| compound | symmetry | functional | root-mean-square Fermi velocity [×10⁵ m/s] |
|---|---|---|---|
| MoRh2Zn | P4/mmm, no. 123 | ML-r2SCAN meta-GGA | 6.57 |
| ScTi2InC | P4/mmm, no. 123 | ML-r2SCAN meta-GGA | 3.02 |
| Ni4GaC2Bi | P-6m2, no. 187 | ML-r2SCAN meta-GGA | 4.93 |
| Sr3Ag4Zn4 | P3m1, no. 156 | ML-r2SCAN meta-GGA | 6.49 |
| BaCaPd3 | Cmcm | ML-r2SCAN meta-GGA | 4.49 |
| ZnRu8 | C2/m, no. 12 | ML-r2SCAN meta-GGA | 3.51 |
| LaPdGeSi2 | P4mm, no. 99 | ML-r2SCAN meta-GGA | 7.60 |
| Zr3WMo8 | P3m1, no. 156 | ML-r2SCAN meta-GGA | 5.02 |
| TiSb | P-62m | ML-r2SCAN meta-GGA | 2.25 |
| ZrNiAg | I4mm, no. 107 | ML-r2SCAN meta-GGA | 5.33 |
| Sc14SrNi | Amm2, no. 38 | ML-r2SCAN meta-GGA | 1.42 |
| Ti2RhPd2 | Cmcm, no. 63 | ML-r2SCAN meta-GGA | 3.10 |
| ZrMg2Ru3 | P4/mmm | ML-r2SCAN meta-GGA | 4.96 |
| Ru3S3I | R-3, no. 148 | ML-r2SCAN meta-GGA | 1.70 |
| Y3VNi12 | P4/mmm | ML-r2SCAN meta-GGA | 2.91 |
| La5Te6 | C2/m | ML-r2SCAN+rVV10 | 5.27 |
| Mg3SbAs3Ir2 | P3m1, no. 156 | ML-r2SCAN meta-GGA | 5.30 |
| ScGaMo2C | P4mm | ML-r2SCAN meta-GGA | 3.95 |
| LaBe | R-3m, no. 166 | ML-r2SCAN+rVV10 | 4.20 |
| ZrCa2Zn2 | Cmc21, no. 36 | ML-r2SCAN+rVV10 | 2.83 |
| V2Cu3Ni8Te3Pt4 | P-3m1 | ML-r2SCAN meta-GGA | 2.67 |
| Nb4CuC2S | P-6m2, no. 187 | ML-r2SCAN meta-GGA | 4.10 |
| ScAu6Si2 | P4/mmm | ML-r2SCAN meta-GGA | 7.40 |
| HfFe3Ni3PdAu2 | R3m | ML-r2SCAN meta-GGA | 3.86 |
| Mn15WO32 | Fmmm, no. 69 | ML-r2SCAN+U | 2.29 |
| MoO5Zn4 | P4/mmm, no. 123 | ML-r2SCAN meta-GGA | 5.69 |
| Y2InCu2Ir | P-3 | ML-r2SCAN meta-GGA | 4.08 |
| Cu9Ir7O15 | P-3, no. 147 | ML-r2SCAN meta-GGA | 1.71 |
| Fe3Ag3Ga2 | Cmcm | ML-r2SCAN meta-GGA | 5.22 |
| Y2OsGa3 | Cm, no. 8 | ML-r2SCAN meta-GGA | 3.54 |
| Y4Ir3Au | P4/mmm, no. 123 | ML-r2SCAN meta-GGA | 6.69 |
| La4Ga2Fe3Si4Ir2 | Pm, no. 6 | ML-r2SCAN+rVV10 | 2.03 |